These calculated values have been blurred a little, so none is exact

According to approximate HSE06, P on Si's site next to interstitial H in β-Si3N4 has a binding energy (positive if they attract) (Fermi level at the valence band's top) of -0.58 eV.